Estimates for ideal, clean interfaces

compound & theory & remark & work of separation [J/m²] \\
\hline
R-3c Cr2O3(0001) on Fd-3m C(100) & ML-estimated r²SCAN+rVV10 & - & 3.43 \\
GaS(0001) (P63/mmc) covered by BaSe3(100) (P-421m) & ML-estimated r²SCAN+rVV10 & - & 0.19 \\
CdAs2(110) (I4122) covered by ThTe(111) (Pm-3m) & ML-estimated r²SCAN+rVV10 & this method failed a lab check: work of separation & 1.99 \\
NbTe2(20-1) (C2/m) covered by Th(100) (Fm-3m) & ML-estimated r²SCAN+rVV10 & - & 1.84 \\
Fm-3m LaMg3(110) on I-42d CuGaS2(110) & ML-estimated r²SCAN+rVV10 & this method failed a lab check: work of separation & 1.8 \\
K2PtCl6(111) (Fm-3m) covered by BaAg5(10-10) (P6/mmm) & ML-estimated r²SCAN+rVV10 & this method failed a lab check: work of separation & 1.43 \\
SrS2(001) (I4/mcm) covered by Ti2C(100) (Fd-3m) & ML-estimated r²SCAN+rVV10 & this method failed a lab check: work of separation & 3.38 \\
P63/mmc Cr2AlC(0001) on Im-3m Nb(100) & ML-estimated r²SCAN+rVV10 & - & 4.59 \\
Co(110) (Fm-3m) covered by ZrB12(110) (Fm-3m) & ML-estimated r²SCAN+rVV10 & - & 5.15 \\
Nb2C(100) (Pnma) covered by Li(100) (Im-3m) & ML-estimated r²SCAN+rVV10 & - & 2.25 \\
Li(100) (Im-3m) covered by NbGe2(10-10) (P6222) & ML-estimated r²SCAN+rVV10 & - & 2.21 \\
CaSe(100) (Fm-3m) covered by TiAlN2(110) (P4/mmm) [rock salt (100)] & ML-estimated r²SCAN+rVV10 & this method failed a lab check: work of separation & 0.61 \\
Lu2WO6(101) (P2/c) covered by InTaO4(010) (P2/c) & ML-estimated r²SCAN+rVV10 & - & 2.31 \\
Pm-3m TiIr3(100) on R-3m MgAl2Se4(0001) & ML-estimated r²SCAN+rVV10 & this method failed a lab check: work of separation & 1.33 \\
P4/nmm BiOBr(001) on F-43m ZnS(110) & ML-estimated r²SCAN+rVV10 & - & 0.19 \\
WTe2(001) (Pmn21) covered by YGe3(001) (Cmcm) & ML-estimated r²SCAN+rVV10 & - & 0.49 \\
Si3Ge(210) (P-4m2) [diamond structure (310)] covered by WS2(0001) (P63/mmc) & ML-estimated r²SCAN+rVV10 & - & 0.45 \\
MoTe2(0001) (P63/mmc) covered by Ba2CaWO6(001) (I4/m) & ML-estimated r²SCAN+rVV10 & - & 0.4 \\
Im-3m W(110) on P6/mmm ZrB2(10-11) & ML-estimated r²SCAN+rVV10 & - & 4.8 \\
K2Te(110) (Fm-3m) covered by Ti3AlN(100) (Pm-3m) & ML-estimated r²SCAN+rVV10 & this method failed a lab check: work of separation & 0.76 \\
Nb2Se(100) (C2/m) covered by SiTe2(10-10) (P-3m1) & ML-estimated r²SCAN+rVV10 & - & 1.24 \\
ScAlN2(010) (Pmc21) [wurtzite (10-10)] covered by Rh2O3(100) (Pbcn) & ML-estimated r²SCAN+rVV10 & - & 2.82 \\
InSe(0001) (P63/mmc) covered by YSi2(10-11) (P6/mmm) & ML-estimated r²SCAN+rVV10 & this method failed a lab check: work of separation & 0.33 \\
Pm-3m TiRu(100) on P3121 IrGe4(10-11) & ML-estimated r²SCAN+rVV10 & - & 4.15 \\